Task: estimate the ML-DFT-r2SCAN result for Pd15CuSi4 (P4/mmm).
Answer: current spin polarisation P 6 %

Q: What does ML-DFT-r2SCAN give for Mn3S4 (Cmce)?
A: The current spin polarisation P is 75 %.

Q: What does ML-r2SCAN+U give for CsNp2Cl8 (P-1)?
A: The current spin polarisation P is 100 %.

Q: What does ML-DFT-r2SCAN give for VFeSi2IrW9 (P-6m2)?
A: The current spin polarisation P is -9 %.

Task: estimate the ML-r2SCAN+U result for YZn3Fe4O12 (Im-3).
Answer: current spin polarisation P 100 %

Task: estimate the ML-DFT-r2SCAN result for Hf12Zn11Ga10Ir12Pt3 (P4/mmm).
Answer: current spin polarisation P 5 %

Task: estimate the ML-DFT-r2SCAN result for Nd6OsTe2 (P-62m) (remark: 4f moments left out).
Answer: current spin polarisation P 6 %

Q: What does ML-DFT-r2SCAN give for Nd12Re5C15 (P-62m) (remark: 4f moments left out)?
A: The current spin polarisation P is -2 %.

Task: estimate the ML-DFT-r2SCAN result for NbFeNiPd (Pmmm).
Answer: current spin polarisation P -50 %

Q: What does ML-DFT-r2SCAN give for MnGa2Al (P-1)?
A: The current spin polarisation P is 22 %.

Q: What does ML-DFT-r2SCAN give for Ca2Mn3RhP4 (P-4m2)?
A: The current spin polarisation P is 8 %.

Q: What does ML-DFT-r2SCAN give for Sb5ReNi6 (Cmmm)?
A: The current spin polarisation P is 13 %.

Task: estimate the ML-DFT-r2SCAN result for In3Ga6Fe2Sn (Pmn21).
Answer: current spin polarisation P 33 %

Task: estimate the ML-DFT-r2SCAN result for Fe3AlPt4 (Pmma).
Answer: current spin polarisation P 63 %

Task: estimate the ML-DFT-r2SCAN result for Zr10ScAlCu12 (Immm).
Answer: current spin polarisation P -16 %

Q: What does ML-DFT-r2SCAN give for Ga5OsFe4 (P4/mmm)?
A: The current spin polarisation P is 12 %.

Task: estimate the ML-DFT-r2SCAN result for Fe3ReIrPt3W2 (I-4m2).
Answer: current spin polarisation P -8 %

Q: What does ML-DFT-r2SCAN give for VMn3B2 (P6/mmm)?
A: The current spin polarisation P is 25 %.

Q: What does ML-DFT-r2SCAN give for BaFeRuGe2 (I-4m2)?
A: The current spin polarisation P is 14 %.

Task: estimate the ML-r2SCAN+rVV10 result for Sr6Y4Al5Cu5 (P21/m).
Answer: current spin polarisation P -2 %

Q: What does ML-DFT-r2SCAN give for plutonium diboride (P6/mmm)?
A: The current spin polarisation P is -17 %.

Task: estimate the ML-DFT-r2SCAN result for Ba8IrIn2 (C2/m).
Answer: current spin polarisation P 5 %

Task: estimate the ML-DFT-r2SCAN result for Ni3Cd2Sn (Fmm2).
Answer: current spin polarisation P 24 %

Task: estimate the ML-DFT-r2SCAN result for VMn2Co (Fm-3m).
Answer: current spin polarisation P 76 %

Task: estimate the ML-DFT-r2SCAN result for Mo3V7Si6 (P-62m).
Answer: current spin polarisation P -7 %

Q: What does ML-DFT-r2SCAN give for Mn2In6Cu3Rh4 (P63/mmc)?
A: The current spin polarisation P is 28 %.

Q: What does ML-DFT-r2SCAN give for Sr6NiCu (P-31c)?
A: The current spin polarisation P is -2 %.

Task: estimate the ML-r2SCAN+rVV10 result for ZnIrCl6 (C2).
Answer: current spin polarisation P -97 %

Task: estimate the ML-DFT-r2SCAN result for YHfMn3Ge2Ir (Immm).
Answer: current spin polarisation P 14 %

Q: What does ML-DFT-r2SCAN give for ZrTiCo4TcW3 (F-43m)?
A: The current spin polarisation P is 15 %.

Task: estimate the ML-DFT-r2SCAN result for MgZrCu6SnRh (Pnma).
Answer: current spin polarisation P 4 %

Task: estimate the ML-DFT-r2SCAN result for ZrRuPt (Amm2).
Answer: current spin polarisation P 1 %